| formula | symmetry | functional | result |
|---|---|---|---|
| Ba4Ga2Pd9Au2 | R3m | ML-DFT-r2SCAN | plasma frequency 2.66 eV |
| Ba₃Ag | Pnma | ML-DFT-r2SCAN | plasma frequency 1.33 eV |
| TiNbIn | C2/m | ML-DFT-r2SCAN | plasma frequency 2.93 eV |
| CrGa₂S₂ | R3̄m | ML-DFT-r2SCAN | plasma frequency 3.14 eV |
| Sr₂Mg₅Zn₄ | C2/m | ML-DFT-r2SCAN | plasma frequency 4.24 eV |
| Ag₂SbTe₃ | Immm | ML-DFT-r2SCAN | plasma energy in r2SCAN 4.69 eV |
| Sr₂FeTiO₆ | Fm3̄m | ML-r2SCAN+U | plasma frequency 2.55 eV |
| Ce3GeTe2 | C2/c | ML-DFT-r2SCAN | plasma frequency 1.52 eV |
| Ti₂CdAu₅ | R3m | ML-DFT-r2SCAN | plasma frequency 2.97 eV |
| Rb2IrMnS4 | Fddd | ML-r2SCAN+rVV10 | plasma frequency 1.19 eV |
| Li₂La₂Al₃Ni₂Ru₁₄ | Cmmm | ML-DFT-r2SCAN | plasma frequency 3.29 eV |
| Ti7WRu6 | R-3 | ML-DFT-r2SCAN | plasma frequency 4.16 eV |
| TiCoRh4 | Cmmm | ML-DFT-r2SCAN | plasma frequency 4.47 eV |
| Co₃Ni₃Cu | P6/mmm | ML-DFT-r2SCAN | plasma frequency 5.95 eV |
| Ti₂Zn₅Ge | Pbam | ML-DFT-r2SCAN | plasma frequency 4.09 eV |
| Ba₂Hf₇MgSn₂Pt | P4/mmm | ML-DFT-r2SCAN | plasma frequency 2.62 eV |